Task: estimate the ML model of a learned potential result for amorphous Ge0.62Ta0.38O1.937N0.168.
Answer: density ρ 4.86 g/cm3